Surrogate-model predictions

With surrogate HSE06, we obtain for Nb<sub>i</sub> diffusion in 4H-SiC (charge state -1) a migration barrier of 2.53 eV.